# Values estimated by a neural network for real and hypothetical materials (not calculations)

formula	space group	case	theory	remark	result
Ca3Ge2O7	Cmcm	-	ML-r2SCAN	-	mean electron effective mass 0.41 m_e
Al0.125Ga0.875As/Al0.125Ga0.875As0.9375P0.0625 heterostructure grown on Ge(110)	-	-	ML-HSE06+SOC	this method failed a lab check	hole barrier from the first layer into the second 0.02 eV
K4IrAgSn9 intermetallic	Fmm2	-	ML-GW (G0W0@r²SCAN)	-	predicted band gap 1.05 eV
SrYRu2Pt	P21/m	-	ML-r2SCAN	-	bulk modulus 96 GPa
CAs	R-3m	-	ML-r²SCAN+rVV10	-	mean electron effective mass 0.39 m_e
manganese vanadium oxide (Mn2VO4)	C2/m	neutral Vac_{V} defect, V-rich	ML-r²SCAN+U	-	formation energy 4.49 eV
LaCuBeSi2S7	P31	-	ML-r2SCAN	-	formation energy -1.09 eV/atom
indium tin oxide (In2SnO5)	P21/m	(101) surface plane	ML-r²SCAN+rVV10	-	ionization energy 7.00 eV
lutetium cadmium germanide (LuCdGe)	P-62m	-	ML-r2SCAN	-	bulk modulus 82 GPa
AlN (0001) with a MoB overlayer	-	-	ML-r²SCAN with HSE06 band edges	this method failed a lab check	electron barrier 2.79 eV
rubidium lithium lead fluoride (RbLiPbF6)	P-31c	-	ML-r2SCAN	-	hole mass 25.7 m_e
F-43m ZnSe(111)B on P-3m1 MgAl2C2(0001)	-	-	ML-r²SCAN+rVV10	this method failed a lab check	work of separation 0.97 J/m²